None of the values below was calculated or measured; each is a machine-learned estimate of what the named method would yield. Some random noise has been added.

ML-r2SCAN meta-GGA | sulfur on the Si sublattice at the interface that Si(111) forms with ScZn12 (relaxed from COD 1527690) (remark: an idealized interface) | segregation energy (final minus initial energy as the dopant leaves the semiconductor interior for the best interface site) | -1.8 eV
The ML-r2SCAN meta-GGA result for the dopant segregation energy (positive if the dopant prefers the semiconductor interior to every interface site) of carbon at a site normally held by Si at the interface between HfGa3 and Si(110) (remark: an idealized interface) is -1.3 eV.
Method: ML-r2SCAN meta-GGA; property: best-site segregation energy; structure: indium on a host lattice site at the boundary between Ge(100) and a film of Hf2Si (remark: an idealized interface); value: -1.2 eV.
Note on sodium at an interstitial site at the interface that SiGe(110) forms with V3Ge (relaxed from COD 1538974) (remark: an idealized interface): interface segregation energy with ML-r2SCAN meta-GGA is -0.52 eV.
In the case of one zirconium atom in an interstitial position at the junction of Zr5Si3 and Ge(110) (remark: an idealized interface), the segregation energy per dopant atom from ML-r2SCAN meta-GGA is -3.2 eV.
In ML-r2SCAN meta-GGA, the segregation energy associated with aluminum on the Si sublattice at the buried interface of Yb3Ge5-covered Si(111) (remark: an idealized interface) is -1.2 eV.
This section concerns antimony substituting for Ge where Ir2Si meets Ge(111) (remark: an idealized interface), whose interfacial dopant segregation energy in ML-r2SCAN meta-GGA is about -1.2 eV.
The dopant segregation energy for a single scandium interstitial at the plane of contact between LaC2 and Si(100) (remark: an idealized interface), according to ML-r2SCAN meta-GGA, is -0.72 eV.
The ML-r2SCAN meta-GGA minimum segregation energy (interface minus semiconductor interior, at the most favourable site) for selenium at a site normally held by Ge at the interface that Ge(110) forms with LaSi (FeB type) (remark: an idealized interface) is about -3.6 eV.
ML-r2SCAN meta-GGA segregation energy per atom (most stable interface position minus a position inside the semiconductor) for RuO2 on SiGe(100) with a single antimony atom replacing Si at the interface (remark: an idealized interface): -0.7 eV.
